| Compound | Space group | Theory | Vibrational free energy F<sub>vib</sub> at T = 200 K [meV/atom] |
|---|---|---|---|
| AlTiNS2 | P3m1 | ML-r²SCAN | 51.8 |
| Ba5As4 | Cmce | ML-r2SCAN+rVV10 | -22.6 |